Values estimated by a neural network (not calculations):

Calculations on a (001)-oriented surface of PaLaRa2O6 (space group #12) (from the bulk band edges) with ML-r2SCAN yield an ionization potential of 3.1 eV.